Estimates from a network trained on simulations for known or invented materials.

When LiBiHfS₄ in Imma, #74 (temperature: 300) is calculated with ML-r2SCAN, the average LTC at 300 K excluding isotope scattering, from r2SCAN Boltzmann transport calculations is 2.52 W/(m K).
We ran an ML model of the study of a defect (r²SCAN, against HSE06's band edges) on Cl in an interstitial position in BiTaO₄ in P-1, #2 (remark: further charges may be stable) and found that its ΔE_f of the defect at midgap under optimal growth conditions for its formation is 3.02 eV.
When N diffusing interstitially in Cd₃Ti₅N₄ in R32, #155 (path: the easiest) is calculated with ML-r²SCAN on a learned potential's paths, the activation energy for migration is 1.48 eV.
We ran ML-HSE06 on an O vacancy defect in double perovskite Ba₂TmNbO₆ (remark: further charges may be stable; 4f levels left out) and found that its ε(+1/0) − E_v is 4.12 eV.
We ran ML-r2SCAN on PrFe₂Co₆Ge₄ in Ibam, #72 and found that its free-carrier plasma frequency is 2.41 eV.
We ran ML-r²SCAN with HSE06's shift on a-As₀.₅₇Ge₀.₁₈Se₀.₁₄Te₀.₁₁ (remark: a learned potential made the glass; this method failed a lab check) and found that its predicted optical gap E_opt from Tauc extrapolation is 0.77 eV.
When Sb vacancy in ThMgAl3GaSb4N2 in Cm is calculated with ML-DD-RSH-CAM (remark: further charges may be stable), the ε(+1/0) − E_v is 0.62 eV.
When a-La₀.₄₇Ti₀.₃₆Nb₀.₁₇O₁.₈₅ is calculated with ML-r²SCAN+rVV10 (remark: a learned potential made the glass), the density (d) is 5.31 g/cc.
We ran an ML model of the study of adsorption in HSE06+D4 (starting from r²SCAN's structures) on the (110) SrAg₂Au₄ surface in I4/mmm, #139 and found that its HSE06+D4 adsorption energy of hydrogen is -0.14 eV.
When HgZr(BO₃)₂ in R-3, #148 is calculated with ML-HSE06, the predicted bandgap energy is 4.13 eV.
We ran ML-r²SCAN with HSE06's shift on amorphous Te49Ta26S25 (remark: a learned potential made the glass; this method failed a lab check) and found that its predicted optical gap E_opt from Tauc extrapolation is 1.28 eV.
When amorphous silicon barium hafnium titanium oxynitride (Ba/(Si+Ba+Hf+Ti) = 0.15, Hf/(Si+Ba+Hf+Ti) = 0.12, Ti/(Si+Ba+Hf+Ti) = 0.04, N/(N+O) = 0.46) is calculated with ML-r2SCAN (remark: a learned potential made the glass), the low-frequency dielectric constant is 10.1.
We ran ML-r2SCAN on Y₄AlGe₄ in C2/m, #12 and found that its modulus of rigidity is 55 GPa.
When a-Si₀.₆₈Ge₀.₃₂O₂ is calculated with ML-r²SCAN+rVV10 (remark: a learned potential made the glass), the Young's modulus is 60 GPa.
We ran ML-r²SCAN+rVV10 on amorphous Sn62Ga27Zn11 oxide (remark: a learned potential made the glass) and found that its density (d) is 6.24 g/cc.
When amorphous Ta55Si33Sc12 oxide is calculated with an ML model of a learned potential, the mass per unit volume is 5.09 g/cc.
We ran ML-HSE06 + SOC on GaP0.1875Sb0.8125/In0.25Al0.75P on GaAs0.6875P0.3125(110) (remark: this method failed a lab check) and found that its electron barrier from the first layer into the second layer is 0.12 eV.
We ran ML-HSE06 + SOC on a ZnSe₁₋ₓTeₓ (x = 0.125)/In₀.₃₁₂₅Al₀.₆₈₇₅As₀.₁₈₇₅P₀.₈₁₂₅ heterostructure, pseudomorphic on InP(001) (remark: this method failed a lab check) and found that its electron barrier from the first layer into the second layer is 0.03 eV.
We ran ML-r²SCAN with HSE06 band edges on Mg on Al's site in GaAl3N4 in Cm (in the growth that favours it most) (remark: further charges may be stable) and found that its defect formation enthalpy with the Fermi energy at midgap is 0.55 eV.
We ran ML-r²SCAN+rVV10 on Sc(0001) on Mo2C(101) (ζ-Fe2N structure) (remark: this method failed a lab check) and found that its work of interfacial separation per unit area is 4.29 J m-2.
When AlGaPdS₄ in P2₁, #4 is calculated with ML-r2SCAN (remark: without LO-TO splitting), the highest Γ-point phonon frequency is 476 cm⁻¹.
We ran ML-r²SCAN+rVV10 on tetragonal W₂B(101) deposited on cubic InP(100), fit 2 (remark: this method failed a lab check) and found that its interface separation energy is 3.43 J m-2.
When Rb₅Ta₂Ag₃S₉ in P-1, #2 is calculated with ML-HSE06, the electronic dielectric constant is 3.78.
When CsCoCuSeO6 in F-43m is calculated with ML-r2SCAN, the m_e* is 1.56 m_e.